Rough figures, taken from calculations and perturbed at random

| formula | space group | system | method | neutral-state association energy [eV] |
|---|---|---|---|---|
| HfO2 | Pca21 | complex of the N_O substitutional defect and the Ta_Hf substitutional defect at nearest-neighbour separation | approximate HSE06 | 3.41 |